{"formula": "orthorhombic Ge1 Mg2 N4 Ti1", "sg": "Pmn2_1", "case": "N-site C, at the chemical potential limit most favorable to the defect", "xc": "ML-r2SCAN with HSE06 band edges", "remark": "further charges may be stable", "formation energy with the Fermi level at midgap [eV]": 2.58}